Crystal & Symmetry & Method & in-plane (ab) electron effective mass [m₀] \\
\hline
trigonal Ba₂GdYSe₄S₆ & P3 & ML-r²SCAN+rVV10 & 1.09 \\
tetragonal Cs₂LiBrCl₆ & I4/mmm & ML-r²SCAN+rVV10 & 2.39 \\
rhombohedral Bi₂AlCrO₆ & R3 & ML-r²SCAN+U & 0.57 \\
Bi6SeO12 & R-3 & ML-r²SCAN & 1.66 \\